Machine-learning estimates, not calculations

{"formula": "Fd-3m HfW2(100) deposited on P63/mmc Ta2GaC(0001)", "xc": "surrogate r²SCAN+rVV10", "interfacial work of separation [J/m²]": 5.08}
{"formula": "P6/mmm YCu5(0001) deposited on F-43m ZnTe(111)A", "xc": "surrogate r²SCAN+rVV10", "remark": "this method failed a lab check: work of separation", "interfacial work of separation [J/m²]": 1.66}
{"formula": "R3m NiS(10-11) deposited on P4/mmm BaNb7O9(001)", "xc": "surrogate r²SCAN+rVV10", "interfacial work of separation [J/m²]": 1.19}
{"formula": "I4/mmm Pt2Si(112) deposited on Cmm2 V2MoO8(010)", "xc": "surrogate r²SCAN+rVV10", "remark": "this method failed a lab check: work of separation", "interfacial work of separation [J/m²]": 1.24}
{"formula": "I4/mmm Pa(110) deposited on P63mc Ru7B3(0001)", "xc": "surrogate r²SCAN+rVV10", "interfacial work of separation [J/m²]": 6.08}
{"formula": "Cmcm TaB(001) deposited on I-4 BAsO4(100)", "xc": "surrogate r²SCAN+rVV10", "remark": "this method failed a lab check: work of separation", "interfacial work of separation [J/m²]": 2.98}
{"formula": "I222 Ag2BaSnS4(010) on R-3m TlBiS2(0001)", "xc": "surrogate r²SCAN+rVV10", "interfacial work of separation [J/m²]": 0.34}
{"formula": "Pm-3m ThTe(110) on I-42m Cu2HgGeS4(110)", "xc": "surrogate r²SCAN+rVV10", "remark": "this method failed a lab check: work of separation", "interfacial work of separation [J/m²]": 1.94}
{"formula": "P4/mmm FeNi(001) deposited on P63/m Nb3Te4(10-10)", "xc": "surrogate r²SCAN+rVV10", "interfacial work of separation [J/m²]": 1.95}
{"formula": "Pnnm Pd2B(010) on Pm-3m CoAl(110)", "xc": "surrogate r²SCAN+rVV10", "interfacial work of separation [J/m²]": 3.27}
{"formula": "R-3 La4Ti3O12(01-12) deposited on Ibam SiS2(100)", "xc": "surrogate r²SCAN+rVV10", "interfacial work of separation [J/m²]": 0.24}
{"formula": "P4/nmm HfSiS(001) deposited on Cmcm CsCuO(010)", "xc": "surrogate r²SCAN+rVV10", "remark": "this method failed a lab check: work of separation", "interfacial work of separation [J/m²]": 0.32}
{"formula": "Pm-3m YPt3(110) deposited on P6/mmm ScB2(11-20)", "xc": "surrogate r²SCAN+rVV10", "interfacial work of separation [J/m²]": 4.92}
{"formula": "Fm-3m Co(100) on C2/m Nb6C5(110)", "xc": "surrogate r²SCAN+rVV10", "interfacial work of separation [J/m²]": 3.71}
{"formula": "P6/mmm CoSn(20-21) deposited on R-3 Mo3Te4(10-11)", "xc": "surrogate r²SCAN+rVV10", "interfacial work of separation [J/m²]": 1.15}
{"formula": "P4/mbm Nb3B2(100) deposited on I4/mcm Fe2B(101)", "xc": "surrogate r²SCAN+rVV10", "interfacial work of separation [J/m²]": 4.41}